Estimated by a model fitted to DFT

Compound & Method & Work of separation [J/m²] \\
\hline
Fm-3m HgF2(110) on I4/mmm BaO2(001) & estimated r2SCAN+rVV10 & 1 \\